1. interface of In₀.₄₃₇₅Al₀.₀₆₂₅Ga₀.₅P with In₀.₀₆₂₅Ga₀.₉₃₇₅As₀.₅P₀.₅ on Ge(110): ML-HSE06 + spin-orbit coupling (remark: this method failed a lab check) ΔE_v (In₀.₄₃₇₅Al₀.₀₆₂₅Ga₀.₅P relative to In₀.₀₆₂₅Ga₀.₉₃₇₅As₀.₅P₀.₅) -0.33 eV
2. interface of Si₀.₂₅Ge₀.₆₅₆₂₅Sn₀.₀₉₃₇₅ with Ga₀.₁₂₅Al₀.₈₇₅As on Ge(001): ML-HSE06 + spin-orbit coupling (remark: this method failed a lab check) ΔE_v (Si₀.₂₅Ge₀.₆₅₆₂₅Sn₀.₀₉₃₇₅ relative to Al₀.₈₇₅Ga₀.₁₂₅As) 1.07 eV
3. interface of In₀.₁₂₅Al₀.₆₈₇₅Ga₀.₁₈₇₅N with Al₀.₆₈₇₅In₀.₃₁₂₅N on In₀.₁₂₅Ga₀.₈₇₅N(0001): ML-HSE06 + spin-orbit coupling (remark: this method failed a lab check) ΔE_v (In₀.₁₂₅Al₀.₆₈₇₅Ga₀.₁₈₇₅N relative to In₀.₃₁₂₅Al₀.₆₈₇₅N) -0.21 eV
4. interface of Al₀.₈₁₂₅Ga₀.₁₈₇₅As₀.₉₃₇₅P₀.₀₆₂₅ with AlP₀.₄₃₇₅As₀.₅₆₂₅ on InP(110): ML-HSE06 + spin-orbit coupling (remark: this method failed a lab check) ΔE_v (Al₀.₈₁₂₅Ga₀.₁₈₇₅As₀.₉₃₇₅P₀.₀₆₂₅ relative to AlAs₀.₅₆₂₅P₀.₄₃₇₅) 0.19 eV
5. interface of Ga₀.₈₇₅In₀.₁₂₅P with Al₀.₆₈₇₅Ga₀.₃₁₂₅As₀.₅₆₂₅P₀.₄₃₇₅ on GaP(001): ML-HSE06 + spin-orbit coupling (remark: this method failed a lab check) ΔE_v (In₀.₁₂₅Ga₀.₈₇₅P relative to Al₀.₆₈₇₅Ga₀.₃₁₂₅As₀.₅₆₂₅P₀.₄₃₇₅) 0.03 eV
6. Al0.875Ga0.125P/In0.25Al0.6875Ga0.0625P on GaAs(110): ML-HSE06 + spin-orbit coupling (remark: this method failed a lab check) ΔE_v (Al₀.₈₇₅Ga₀.₁₂₅P relative to In₀.₂₅Al₀.₆₈₇₅Ga₀.₀₆₂₅P) -0.04 eV
7. interface of Cd₀.₆₂₅Hg₀.₃₇₅Te with Hg₀.₃₇₅Cd₀.₆₂₅Se₀.₅₆₂₅Te₀.₄₃₇₅ on Hg₀.₃₁₂₅Mg₀.₆₈₇₅Te(001): ML-HSE06 + spin-orbit coupling (remark: this method failed a lab check) ΔE_v (Hg₀.₃₇₅Cd₀.₆₂₅Te relative to Hg₀.₃₇₅Cd₀.₆₂₅Se₀.₅₆₂₅Te₀.₄₃₇₅) 0.22 eV
8. In0.8125Ga0.1875As/Al0.875Ga0.125Sb on GaSb(110): ML-HSE06 + spin-orbit coupling (remark: this method failed a lab check) ΔE_v (In₀.₈₁₂₅Ga₀.₁₈₇₅As relative to Al₀.₈₇₅Ga₀.₁₂₅Sb) -0.23 eV
9. In0.5625Al0.0625Ga0.375As/In0.0625Al0.6875Ga0.25As0.5625Sb0.4375 on InP(001): ML-HSE06 + spin-orbit coupling (remark: this method failed a lab check) ΔE_v (In₀.₅₆₂₅Al₀.₀₆₂₅Ga₀.₃₇₅As relative to In₀.₀₆₂₅Al₀.₆₈₇₅Ga₀.₂₅As₀.₅₆₂₅Sb₀.₄₃₇₅) -0.09 eV
10. Zn0.375Cd0.625Se/ZnSe0.8125Te0.1875 on ZnSe(001): ML-HSE06 + spin-orbit coupling (remark: this method failed a lab check) ΔE_v (Zn₀.₃₇₅Cd₀.₆₂₅Se relative to ZnSe₀.₈₁₂₅Te₀.₁₈₇₅) -0.22 eV
11. Al0.25Ga0.75N/In0.125Ga0.875N on AlN(0001): ML-HSE06 + spin-orbit coupling (remark: this method failed a lab check) ΔE_v (Al₀.₂₅Ga₀.₇₅N relative to In₀.₁₂₅Ga₀.₈₇₅N) -0.46 eV
12. interface of zinc telluride with Mg₀.₆₈₇₅Hg₀.₃₁₂₅Se on AlP₀.₂₅Sb₀.₇₅(110): ML-HSE06 + spin-orbit coupling (remark: this method failed a lab check) ΔE_v (ZnTe relative to Hg₀.₃₁₂₅Mg₀.₆₈₇₅Se) 1.16 eV